Machine-learning estimates, not calculations

surrogate HSE06 run on polar orthorhombic HfO2 in Pca21, S_O substitution next to W on the Hf site finished: stabilization energy of the pair in S_O(+6) + W_Hf(+2) → S_O–W_Hf(+8) = -1.53 eV
ML-HSE06 run on monoclinic ZrO2, Si on Zr's site next to interstitial Fe (remark: shallow levels aren't counted) finished: transition level above valence band (+2/+1) = 2.46 eV
ML-estimated HSE06 run on ZB GaAs, nearest-neighbor pair of a manganese interstitial and silicon at a gallium site finished: binding energy of the neutral pair = 0.19 eV
ML-HSE06 run on 4H-SiC in P63mc, B on Si's site next to interstitial Li finished: fixed-charge binding energy for B_Si(-1) + Li_i(+1) → B_Si–Li_i(0) = 1.28 eV
ML-HSE06 run on low quartz (SiO2), interstitial Cu next to interstitial Li (remark: shallow levels aren't counted) finished: +2/0 thermodynamic level (from VBM) = 4.38 eV
ML-HSE06 run on alpha-GaN, substitutional Fe on the Ga site with one Mo atom in place of a host Ga atom as its nearest neighbour (remark: shallow levels aren't counted) finished: transition level above valence band (+1/0) = 2.21 eV
ML-estimated HSE06 run on bulk 2H-MoS2, substitutional Ni on the Mo site directly beside La at a site normally held by Mo finished: binding energy (Fermi level at the valence band's top) = 0.85 eV
estimated HSE06 run on InGaZnO4 in P2/m, F_O-S_O pair, an ordered alloy finished: binding energy for all-neutral constituents = 0.17 eV
ML-predicted HSE06 run on bixbyite In2O3 in Ia-3, Co_i defect adjacent to W at a site normally held by In finished: binding energy in the neutral charge state = -0.43 eV
ML-HSE06 run on α-Al2O3, Ti_Al-F_i complex finished: pair binding energy (Ti_Al(+1) + F_i(0) → Ti_Al–F_i(+1)) = 0.32 eV
ML-predicted HSE06 run on 2H-AlN, Nb-on-Al substitution next to a vacancy on the N sublattice finished: binding energy (positive if they attract) (Nb_Al(-1) + v_N(-1) → Nb_Al–v_N(-2)) = 3.3 eV
estimated HSE06 run on β-Si3N4, extra, interstitial H atom beside a S atom occupying a N site (remark: shallow levels aren't counted) finished: transition level above valence band (0/-2) = 5.2 eV
ML-HSE06 run on GaSb in F-43m, vacancy-mediated Zr_Ga (V_Ga partner), q = +2, zinc-blende finished: kinetic barrier to long-range diffusion = 1.88 eV
ML-estimated HSE06 run on SnO in P4/nmm, S migration by the vacancy mechanism, tetragonal, on O's site, paired with a vacancy of O, charge +2 finished: energy barrier for diffusion (excluding formation) = 1.52 eV
ML-HSE06 run on diamond-cubic Ge, extra, interstitial Li atom paired with interstitial Li finished: Fermi-level-dependent binding energy at the valence band's top = -0.24 eV
estimated DFT-HSE06 run on beta-Ga2O3, vanadium at an interstitial site next to Fe at an interstitial site finished: binding energy for neutral pair from neutral constituents (energy cost of separating the pair) = 0.47 eV